Surrogate-model predictions

| compound | space group | system | method | result |
|---|---|---|---|---|
| diamond cubic Si | Fd-3m | Ge substituting for Si next to a Mg atom occupying a Si site | surrogate HSE06 | energy gain upon Ge_Si(0) + Mg_Si(0) → Ge_Si–Mg_Si(0) 0.31 eV |
| SiGe, ordered as zinc blende (the real alloy is random) | - | complex of an extra, interstitial hydrogen atom and a potassium atom at an interstitial site | ML-HSE06 | binding energy for all-neutral constituents 1.61 eV |
| 3C-SiC | - | one O atom in place of a host C atom next to the Cl_C substitutional defect | estimated HSE06 | binding energy for Cl_C(+1) + O_C(+1) → Cl_C–O_C(+2) 0.64 eV |
| bixbyite In2O3 | - | C_In substitutional defect and one C atom in place of a host O atom on neighbouring sites | ML-estimated HSE06 | binding energy (attraction positive) for C_In(+1) + C_O(+2) → C_In–C_O(+3) 2.87 eV |
| α-Al2O3 | - | Se on O's site next to interstitial Cu | estimated HSE06 | binding energy of the neutral pair 0.76 eV |
| cubic BAs | F-43m | Mg in place of one B atom paired with a Sn_B substitution | estimated HSE06 | Fermi-level-dependent binding energy at mid-gap 0.29 eV |
| In0.5Ga0.5As, with In and Ga in alternate (001) planes (the real alloy is mostly random) | - | C on Ga's site next to Si on Ga's site | ML-HSE06 | Fermi-level-dependent binding energy at mid-gap -0.24 eV |
| monoclinic HfO2 | - | Na on Hf's site next to W on Hf's site | ML-estimated HSE06 | binding energy at E_F = the conduction band's bottom -0.9 eV |
| α-quartz SiO2 | - | S-on-O substitution adjacent to F at an interstitial site | estimated HSE06 | binding energy associated with S_O(0) + F_i(-1) → S_O–F_i(-1) 0.57 eV |
| hafnon, HfSiO4 | - | complex of Mg replacing a Si atom and O replacing a Si atom | ML-HSE06 | energy lowering upon pairing, Mg_Si(0) + O_Si(+2) → Mg_Si–O_Si(+2) 1.12 eV |
| 2H-MoS2 | - | complex of Cu substituting for Mo and a S vacancy | ML-HSE06 | binding energy for E_F pinned at the valence band's top 1.42 eV |
| zinc-blende GaAs | F-43m | one Na atom in place of a host Ga atom in the first coordination shell of Te substituting for As | ML-predicted HSE06 | pair binding energy for a Fermi level at the conduction band's bottom 0.86 eV |
| monoclinic ZrO2 | - | first-neighbour pair formed by C substituting for O and substitutional W on the Zr site | estimated HSE06 | energy lowering upon pairing, C_O(-2) + W_Zr(+1) → C_O–W_Zr(-1) 1.72 eV |
| tetragonal SrTiO3 | I4/mcm | substitutional Al on the Ti sublattice paired with interstitial K | ML-predicted HSE06 | binding energy (positive if they attract) (Al_Ti(-1) + K_i(+1) → Al_Ti–K_i(0)) 0.14 eV |
| wurtzite AlN | - | Ti occupying one Al site immediately neighbouring a single Mn atom replacing Al | surrogate HSE06 | reaction energy gain for Mn_Al(0) + Ti_Al(+1) → Mn_Al–Ti_Al(+1) 0.17 eV |
| Ge-I | - | Si substituting for Ge paired with the Sn_Ge substitutional defect at nearest-neighbour distance | surrogate HSE06 | binding energy (positive if they attract) (Fermi level at mid-gap) 0.01 eV |
| wurtzite GaN | P63mc | substitutional Sc on the Ga site with an interstitial Cl atom as its nearest neighbour | ML-HSE06 | binding energy of the -1 complex 0.66 eV |
| InGaZnO4 | P2/m | As on Zn's site next to B on Ga's site, an ordered alloy | ML-predicted HSE06 | binding energy of the pair in charge state +1 0.32 eV |
| zinc-blende GaP | F-43m | complex of Sn substituting for Ga and Ca substituting for Ga at nearest-neighbour separation | ML-predicted HSE06 | charge-neutral pair binding energy 2.56 eV |
| rhombohedral LaAlO3 | - | one Sr atom in place of a host La atom and Zr on the La sublattice on neighbouring sites | estimated HSE06 | neutral complex dissociation energy 4.77 eV |
| hexagonal La2O3 | P-3m1 | Lu_La-Cl_i pair | ML-HSE06 | binding energy (positive if they attract) (Fermi level at the conduction band's bottom) 0.23 eV |
| cubic Y2O3 | Ia-3 | complex of Ba substituting for Y and Zn replacing an Y atom | ML-estimated HSE06 | binding energy (positive if they attract) (Ba_Y(-1) + Zn_Y(0) → Ba_Y–Zn_Y(-1)) 0.74 eV |
| wurtzite ZnO | P63mc | C replacing an O atom paired with Li substituting for Zn | ML-predicted HSE06 | binding energy for E_F pinned at the conduction band's bottom -0.65 eV |
| β-Ga2O3 | - | single Al atom replacing Ga next to the C_Ga substitutional defect | ML-predicted HSE06 | binding energy (attraction positive) for Al_Ga(0) + C_Ga(+2) → Al_Ga–C_Ga(+2) 0.06 eV |
| HfZrO4 | Pc | Cd on the Hf sublattice next to Co at an interstitial site, an ordered alloy | surrogate HSE06 | neutral binding energy 6.12 eV |
| cubic BN | - | C replacing a B atom paired with a F_i interstitial | ML-HSE06 | charge-neutral pair binding energy 5.25 eV |
| anatase TiO2 | - | first-neighbour pair formed by Mn substituting for Ti and P substituting for O | ML-predicted HSE06 | binding energy (positive if they attract) (Mn_Ti(-1) + P_O(+5) → Mn_Ti–P_O(+4)) 1.25 eV |
| zinc-blende AlAs | - | Al atom at an interstitial site paired with an extra, interstitial F atom | estimated HSE06 | pair binding energy for a Fermi level at mid-gap 1.3 eV |